# Estimates from a network trained on simulations for materials that may not exist (not calculations)

[ML-r²SCAN] ScO(OH) (P21), (100) surface: E_vac − E_VBM = 6.33 eV
[ML-HSE06] FeO4Zn3 (Pmn2_1, orthorhombic): electronic contribution to the dielectric constant = 4.02
[ML-r²SCAN] Ni3Ga (Pm-3m), (211) surface: F adsorption energy (r2SCAN) = -0.80 eV
[ML-r2SCAN+rVV10] tetragonal Y2BiO2 (101) on hexagonal AlN (11-20), fit 2 (remark: this method failed a lab check): work of separation W_sep = 1.47 J m-2